Machine-learning estimates for known or invented materials.

With ML-r²SCAN, we obtain for cubic Zn<sub>3</sub>In<sub>2</sub>Si<sub>3</sub>O<sub>12</sub> (Ia-3d) an ionic contribution to the dielectric constant of 9.0.
Calculations on Ge on Se's site in Ta2Pd3Se8 (Pbam) with ML-HSE (remark: further charges may be stable) yield a (+1/0) CTL below the CBM of 0.81 eV.